Calculated results with some random noise added

compound	space group	system	theory	remark	result
Ga2O3	C2/m	Ni migration by the interstitial mechanism, β-phase, charge +1, unpaired electrons: 1	approximate HSE	-	migration barrier (along [0 1 0]) 0.49 eV
rock-salt magnesium oxide	-	pair made of Mg-site Al and Mg-site Ti (Al_Mg–Ti_Mg)	approximate HSE	-	binding energy (positive if they attract) (Al_Mg(+1) + Ti_Mg(+2) → Al_Mg–Ti_Mg(+3)) -1.03 eV
ferroelectric orthorhombic hafnia	-	pair made of Hf-site Si and Hf-site Si (Si_Hf–Si_Hf)	approximate HSE	the host may rearrange around Si_Hf–Si_Hf(+2)	binding energy (positive if they attract) (Si_Hf(+1) + Si_Hf(+1) → Si_Hf–Si_Hf(+2)) 0.93 eV
h-boron nitride	No. 194	pair made of B on the N site and a N-site vacancy (B_N–V_N)	approximate HSE	-	binding energy (positive if they attract) (B_N(0) + v_N(0) → B_N–v_N(0)) 2.6 eV
3C-silicon carbide	No. 216	pair made of C-site N and a C-site vacancy (N_C–V_C)	approximate HSE	-	transition level above valence band (+1/0) 2.06 eV
diamond cubic silicon	No. 227	pair made of a substitutional Pt atom and a substitutional S atom (Pt_Si–S_Si)	approximate HSE	-	binding energy (positive if they attract) (Pt_Si(-1) + S_Si(0) + e⁻ → Pt_Si–S_Si(-2)) 1.67 eV
HZO	No. 7	pair made of Hf-site Sc and Hf-site Sc (Sc_Hf–Sc_Hf), ordered alloy	approximate HSE	the host may rearrange around Sc_Hf–Sc_Hf(+1)	transition level above valence band (+1/0) 0.39 eV
α-Al2O3	R-3c	Li on Al's site	approximate HSE	the host may rearrange around Li_Al(+2); the host may rearrange around Li_Al(+1)	transition level above valence band (+2/+1) 0.24 eV